Approximate values from a learned model for real and hypothetical materials (not simulated directly).

Bi2RhS4 in C2/m by ML-r2SCAN+D4 -> E_form -0.40 eV atom⁻¹
Mn2Pt9Ag(102) in P4/mmm by ML-r²SCAN -> work function 5.04 eV
a-GeSiSeS (atomic ratio Ge:Si:Se:S = 17:28:18:37) by ML-r2SCAN with HSE06's shift (remark: a learned potential made the glass; this method failed a lab check) -> predicted Tauc gap 1.80 eV
K3TaS4 in I-43m by ML-r2SCAN+rVV10 -> E_form -1.45 eV atom⁻¹
CoF2 in P42/mnm by ML-r2SCAN+U (remark: without LO-TO splitting) -> highest phonon wavenumber at q = 0 (without LO–TO splitting) 505 cm⁻¹
RuAl5 in Pmma by ML-r2SCAN+rVV10 -> bulk elastic modulus 121 GPa
a-BCN (atomic ratio B:C:N = 41:36:23, density 3.372 g/cm³) by ML-r2SCAN+rVV10 (remark: a learned potential made the glass) -> elastic modulus (E) 664 GPa
InAlO3 in Pnma, Cr on Al's site by an ML model of the study of a defect (r2SCAN+rVV10, against HSE06's band edges) (remark: further charges may be stable) -> energy of formation of the defect with the Fermi energy at the gap centre, in the growth limit that favours it 0.01 eV